Output of a DFT surrogate for possibly hypothetical materials.

Compound, Method, Density (d) [g/cc]
a-AsTeS (atomic ratio As:Te:S = 38:12:50), an ML model of a learned potential, 3.50
a-GaSiSbS (atomic ratio Ga:Si:Sb:S = 9:4:7:80), an ML model of a learned potential, 2.55
"a-Si–Y–O (31.4 at.% Si, 2.4 at.% Y and 66.3 at.% O)", an ML model of a learned potential, 2.35
amorphous As11Ga6Ge9Se38Te36, an ML model of a learned potential, 4.83